{"compound": "AgAlS2 (101)/InSiTe3 (0001) interface", "method": "ML-r2SCAN+rVV10 with HSE06 band edges", "VBO (AgAlS2 relative to InSiTe3) [eV]": -0.67}